## Mn2RhSi2 in C2/m
ML-r²SCAN results
K0: 136 GPa

## glassy As0.39Te0.39Ge0.22
ML-r2SCAN+rVV10 results
remark: a learned potential made the glass
volumetric mass density: 5.2 g cm⁻³

## TiP2O7 in C2/c, (001) surface, from the bulk band edges
ML-r²SCAN results
valence band maximum below the vacuum level: 9.3 eV

## ErSb on SiGe(001)
ML-r2SCAN with HSE06 band edges results
remark: this method failed a lab check; 4f levels left out
barrier height ΦBn: 0.5 eV

## TiIr/BAs (001) interface
ML-r2SCAN with HSE06 band edges results
remark: this method failed a lab check
barrier height ΦBn: 1.1 eV

## LaSc0.25Al0.75O3/AgNb0.5Ta0.5O3, strained to SrTiO3 (001)
an ML model of a dielectric-dependent hybrid with spin–orbit coupling results
remark: this method failed a lab check
valence band offset ΔEv (positive if lower in the second layer): -0.8 eV

## (100)-oriented Ba3AlAs3 surface in Pnma
an ML model of the study of adsorption in HSE06+D4 (starting from r2SCAN's structures) results
H adsorption energy (HSE06+D4): 0.4 eV

## glassy Ta0.52La0.34B0.14O2.02
ML-r²SCAN results
remark: a learned potential made the glass
εs: 18

## Er3Si5/c-BN (110) interface
ML-r²SCAN results
interface energy: 2.7 J/m²

## glassy Si–Mg–Sr–O–N (22.1 at.% Si, 14.1 at.% Mg, 4 at.% Sr, 54.4 at.% O and 5.4 at.% N)
ML-HSE results
remark: a learned potential made the glass
predicted Eg including tail states: 4.7 eV

## GeAsS(PS4) in Pna21, (100) face
ML-r²SCAN results
valence band maximum below the vacuum level: 6.2 eV

## La2PbSe4 in C2/m, for T = 300 K
ML-r2SCAN+rVV10 results
κL (isotopically pure): 1.1 W/(m·K)

## (110)-oriented Ti2Cu3 surface in I4/mmm
ML-r²SCAN results
workfunction: 4.4 eV

## Zr–a-ZrO2 interface, interfacial oxygen 7 nm⁻²
ML-r²SCAN results
remark: a learned potential made the glass
unrelaxed work of adhesion: 3.3 J/m²

## glassy In0.49Ga0.34W0.17O1.75
ML-r²SCAN results
remark: a learned potential made the glass
εs: 14

## Tl2CuCdScTe4 in P1
ML-r²SCAN results
predicted VBM–CBM gap: 1.0 eV

## Nb (110) coating on Li3PO4 (110)
ML-r2SCAN+rVV10 with HSE06 band edges results
barrier height ΦBn: 3.6 eV

## (0001)-oriented ErAlSiO surface in P63mc
ML-r²SCAN results
remark: 4f levels left out
valence band maximum below the vacuum level: 3.5 eV

## Ba2Cr2Fe2GeS10 in P3
ML-r2SCAN+rVV10 results
predicted VBM–CBM gap: 0.9 eV

## Cs3Ce2NpN6 in C2/m
ML-r²SCAN results
formation enthalpy: -0.9 eV per atom

## glassy Si0.67Ti0.21P0.12O2.06
ML-r2SCAN+rVV10 results
remark: a learned potential made the glass
Young's modulus: 62 GPa

## bilayer Ru2CuS4
ML-r2SCAN+rVV10 results
remark: this method failed a lab check
work of adhesion (Wad): 0.46 J/m²

## In0.125Al0.875As0.25P0.75/GaSb0.3125As0.6875, strained to Al0.625Ga0.375P (001)
ML-HSE06 with spin–orbit coupling results
remark: this method failed a lab check
conduction band offset ΔEc (positive if lower in the first layer): 0.3 eV

## glassy Si–Ta–Y–O–N (18.7 at.% Si, 11.9 at.% Ta, 1.6 at.% Y, 63.6 at.% O and 4.1 at.% N)
ML-r²SCAN results
remark: a learned potential made the glass
predicted Eg including tail states: 3.4 eV